# Surrogate-model predictions for real and hypothetical materials (not first-principles results)

## interface of InxAl1−xAs (x = 0.5625) with AlAs1−xSbx (x = 0.4375), (001) orientation, at the in-plane lattice constant of AlAs0.25Sb0.75
ML-HSE06+SOC results
remark: this method failed a lab check
valence-band offset (In0.5625Al0.4375As minus AlAs0.5625Sb0.4375): -0.1 eV

## interface of In0.375Al0.625As0.25Sb0.75 with InAs1−xNx (x = 0.5625), (110) orientation, at the in-plane lattice constant of AlAs0.4375Sb0.5625
ML-HSE06+SOC results
remark: this method failed a lab check
valence-band offset (In0.375Al0.625As0.25Sb0.75 minus InAs0.4375N0.5625): 0.4 eV

## interface of GaAs1−xSbx (x = 0.375) with Al0.3125Ga0.6875As0.6875Sb0.3125, (110) orientation, at the in-plane lattice constant of AlSb
ML-HSE06+SOC results
remark: this method failed a lab check
valence-band offset (GaAs0.625Sb0.375 minus Al0.3125Ga0.6875As0.6875Sb0.3125): 0.1 eV

## interface of Si1−xSnx (x = 0.5625) with Si, (001) orientation, at the in-plane lattice constant of Si0.25Ge0.75
ML-HSE06+SOC results
remark: this method failed a lab check
valence-band offset (Si0.4375Sn0.5625 minus Si): 0.7 eV

## AlAs0.25Sb0.75/In0.25Ga0.75As0.625Sb0.375 on GaSb(001)
ML-HSE06+SOC results
remark: this method failed a lab check
valence-band offset (AlAs0.25Sb0.75 minus In0.25Ga0.75As0.625Sb0.375): -0.3 eV

## interface of AlxGa1−xN (x = 0.9375) with InN, (0001) orientation, at the in-plane lattice constant of Al0.375Ga0.625N
ML-HSE06+SOC results
remark: this method failed a lab check
valence-band offset (Al0.9375Ga0.0625N minus InN): -1.4 eV

## interface of ZnxMg1−xS (x = 0.0625) with CdSe1−xTex (x = 0.9375), (110) orientation, at the in-plane lattice constant of GaAs
ML-HSE06+SOC results
remark: this method failed a lab check
valence-band offset (Zn0.0625Mg0.9375S minus CdSe0.0625Te0.9375): -2.5 eV

## interface of GaAs1−xSbx (x = 0.4375) with InP, (110) orientation, at the in-plane lattice constant of InP
ML-HSE06+SOC results
remark: this method failed a lab check
valence-band offset (GaAs0.5625Sb0.4375 minus InP): 0.8 eV

## interface of In0.625Ga0.375As0.5P0.5 with InxAl1−xAs (x = 0.6875), (001) orientation, at the in-plane lattice constant of GaAs
ML-HSE06+SOC results
remark: this method failed a lab check
valence-band offset (In0.625Ga0.375As0.5P0.5 minus In0.6875Al0.3125As): -0.2 eV

## interface of InxAl1−xSb (x = 0.1875) with GaAs1−xSbx (x = 0.875), (110) orientation, at the in-plane lattice constant of InP
ML-HSE06+SOC results
remark: this method failed a lab check
valence-band offset (In0.1875Al0.8125Sb minus GaAs0.125Sb0.875): -0.2 eV

## interface of In0.3125Ga0.6875As0.0625P0.9375 with In0.4375Al0.5625As0.875P0.125, (001) orientation, at the in-plane lattice constant of GaAs
ML-HSE06+SOC results
remark: this method failed a lab check
valence-band offset (In0.3125Ga0.6875As0.0625P0.9375 minus In0.4375Al0.5625As0.875P0.125): -0.2 eV

## Zn0.6875Mg0.3125Se/In0.375Ga0.625As0.4375P0.5625 on GaAs(001)
ML-HSE06+SOC results
remark: this method failed a lab check
valence-band offset (Zn0.6875Mg0.3125Se minus In0.375Ga0.625As0.4375P0.5625): -0.9 eV

## interface of InxGa1−xAs (x = 0.9375) with CdS, (110) orientation, at the in-plane lattice constant of InP
ML-HSE06+SOC results
remark: this method failed a lab check
valence-band offset (In0.9375Ga0.0625As minus CdS): 1.5 eV

## interface of Co1−xSix (x = 0.125) with Si1−xGex (x = 0.15625), (110) orientation, at the in-plane lattice constant of Ge
ML-HSE06+SOC results
remark: this method failed a lab check
valence-band offset (Co0.875Si0.125 minus Si0.84375Ge0.15625): -0.3 eV

## interface of GaAs1−xSbx (x = 0.3125) with InxAl1−xAs (x = 0.6875), (001) orientation, at the in-plane lattice constant of GaAs
ML-HSE06+SOC results
remark: this method failed a lab check
valence-band offset (GaAs0.6875Sb0.3125 minus In0.6875Al0.3125As): 0.4 eV

## interface of AlxGa1−xSb (x = 0.25) with Zn0.1875Mg0.8125S0.875Se0.125, (001) orientation, at the in-plane lattice constant of GaAs
ML-HSE06+SOC results
remark: this method failed a lab check
valence-band offset (Al0.25Ga0.75Sb minus Zn0.1875Mg0.8125S0.875Se0.125): 2.5 eV

## interface of Ge1−xSnx (x = 0.09375) with Si1−xGex (x = 0.21875), (001) orientation, at the in-plane lattice constant of InP
ML-HSE06+SOC results
remark: this method failed a lab check
valence-band offset (Ge0.90625Sn0.09375 minus Si0.78125Ge0.21875): 0.4 eV

## interface of AlAs1−xPx (x = 0.875) with InxGa1−xAs (x = 0.1875), (001) orientation, at the in-plane lattice constant of GaP
ML-HSE06+SOC results
remark: this method failed a lab check
valence-band offset (AlAs0.125P0.875 minus In0.1875Ga0.8125As): -1.3 eV

## interface of In0.1875Al0.125Ga0.6875As with In0.0625Ga0.9375As0.8125P0.1875, (001) orientation, at the in-plane lattice constant of InP
ML-HSE06+SOC results
remark: this method failed a lab check
valence-band offset (In0.1875Al0.125Ga0.6875As minus In0.0625Ga0.9375As0.8125P0.1875): -0.1 eV

## interface of In0.125Al0.25Ga0.625As with AlP, (001) orientation, at the in-plane lattice constant of GaP
ML-HSE06+SOC results
remark: this method failed a lab check
valence-band offset (In0.125Al0.25Ga0.625As minus AlP): 1.2 eV

## interface of Si1−xGex (x = 0.71875) with Si1−xSnx (x = 0.125), (110) orientation, at the in-plane lattice constant of Ge
ML-HSE06+SOC results
remark: this method failed a lab check
valence-band offset (Si0.28125Ge0.71875 minus Si0.875Sn0.125): 0.2 eV

## interface of In0.375Al0.0625Ga0.5625P with Ge1−xSnx (x = 0.125), (001) orientation, at the in-plane lattice constant of GaAs
ML-HSE06+SOC results
remark: this method failed a lab check
valence-band offset (In0.375Al0.0625Ga0.5625P minus Ge0.875Sn0.125): -1.3 eV

## interface of GaSb with In0.3125Ga0.6875As0.1875Sb0.8125, (001) orientation, at the in-plane lattice constant of GaSb
ML-HSE06+SOC results
remark: this method failed a lab check
valence-band offset (GaSb minus In0.3125Ga0.6875As0.1875Sb0.8125): 0.0 eV

## interface of InP with Al0.4375Ga0.5625As0.125Sb0.875, (110) orientation, at the in-plane lattice constant of GaSb
ML-HSE06+SOC results
remark: this method failed a lab check
valence-band offset (InP minus Al0.4375Ga0.5625As0.125Sb0.875): -0.7 eV